Within ML-HSE06 + spin-orbit coupling, the junction between HgxCd1−xS (x = 0.125) and In0.8125Al0.1875As0.25P0.75 grown on InP(110) (remark: this method failed a lab check) is found to have a VBM of the first layer relative to the second layer of -0.9 eV. V3Ga3Te2O16 (space group Cm) was studied in ML-r2SCAN+U, where its K_0 equals 69 GPa. The (0001) surface of Pd4Ga (space group R-3m) was studied in ML-RPBE, where its ΔE_ads(CH3) at the RPBE level equals 1.0 eV. Within ML-r²SCAN, amorphous Si25.8Ta4.5Al4.1O59.1N6.6 (remark: a learned potential made the glass) is found to have an estimated E_g including tail states of 3.1 eV. CsBrCl2 (space group P-4) was studied in ML-r2SCAN+rVV10 (remark: without LO-TO splitting), where its highest optical phonon frequency at Γ equals 282 1/cm. Interstitial Mo in BaRaMoSO8 (space group P21) was studied in ML-HSE06 (remark: further charges may be stable), where its trap level E_t − E_v (0/-1) equals 4.5 eV. Ta2YN (112) (space group I4/mmm) was studied in ML-r²SCAN, where its work function Φ equals 3.5 eV. Within ML-PBEsol, Sn3Co6Mg7K6 (space group P3m1) is found to have a shear modulus of elasticity of 11 GPa. Fm-3m Ir(111)/R-3m RbLaSe2(10-14), coincidence cell 2 was studied in ML-r2SCAN+rVV10 with HSE06 band edges (remark: this method failed a lab check), where its Schottky barrier Φ_n equals 1.1 eV. Cmcm YGe(001)/Fm-3m Mg2Ge(111) was studied in ML-r2SCAN+rVV10 with HSE06 band edges (remark: this method failed a lab check), where its Schottky barrier Φ_n equals 0.1 eV. Within ML-r2SCAN+rVV10, BaSnCs2S4 (space group Fddd) is found to have a ΔH_f of -1.5 eV per atom. Within ML-r2SCAN+rVV10, C21H15ClO (space group P2_1/c) is found to have a ΔH_f of 0.0 eV per atom. a-SiO2/a-HfO2 (V oxide layer) was studied in ML-r²SCAN (remark: a learned potential made the glass; this method failed a lab check; the HfO2 is largely crystalline), where its threshold voltage shift equals -0.23 V. the a-SiO2/a-HfO2 interface with Be–P oxide interlayer (cation ratio 50:50, total cation dose 3.6×10¹⁴ cm⁻²) was studied in ML-r²SCAN (remark: a learned potential made the glass; this method failed a lab check; the HfO2 is largely crystalline), where its threshold voltage shift equals -0.13 V. Within ML-r²SCAN, a Zr3Ti/amorphous ZrO2 gate stack (remark: a learned potential made the glass) is found to have a work of adhesion W_ad for rigid separation of 4.4 J m-2. The (010) surface of Y2EuRhO6 (space group P21/c) was studied in ML-r²SCAN, where its work function Φ equals 4.6 eV. A Sb substitutional on Ge in Ag2BaGeSe4 (space group P3_121) was studied in ML-r2SCAN+rVV10 with HSE06 band edges (remark: further charges may be stable), where its trap level E_t − E_v (0/-1) equals 1.1 eV. Within ML-r²SCAN, Sn14TiSb7Se4 (space group P-1) (remark: without LO-TO splitting) is found to have a highest optical phonon frequency at Γ of 200 1/cm. Within ML-r2SCAN+U+rVV10, VCr2SrO6 (space group Cmc2_1) is found to have an estimated band gap E_g of 1.4 eV. Within ML-r2SCAN with hybrid band edges, amorphous Tb2O3/Ge7Sn (remark: a learned potential made the glass; this method failed a lab check; 4f levels left out) is found to have a conduction-edge offset (insulator minus the semiconductor) of 2.8 eV. Ba migration by the vacancy mechanism in BaMn2O(VO4)2 (space group C2) (charge: 2, path: the easiest) was studied in ML-r2SCAN+U on a learned potential's paths, where its barrier height for migration equals 2.1 eV. Nb2CaO6 (space group P2_1/c) was studied in ML-r²SCAN, where its electron band mass equals 2.1 m₀. Within ML-r2SCAN+rVV10, GaZnRh2 (01-12) (space group R-3m) is found to have a work function Φ of 4.6 eV. Within ML-r2SCAN+rVV10, Ag(111) on Ca-ended CaZrO3(010) (orthorhombic perovskite structure) (remark: this method failed a lab check) is found to have a separation work of 0.8 J m-2.